Surrogate-model predictions

formula & case & theory & result \\
\hline
crystalline InGaZnO4, with Ga and Zn ordered in rows & 1NN complex of the O vacancy with Sc substituting for Zn & ML-predicted HSE06 & binding energy (positive if they attract) (Fermi level at the conduction band's bottom) -0.23 eV \\
bulk hexagonal BN & complex of C replacing a B atom and a Mn atom occupying a B site & ML-estimated HSE06 & binding energy (positive if they attract) (Fermi level at mid-gap) 1.42 eV \\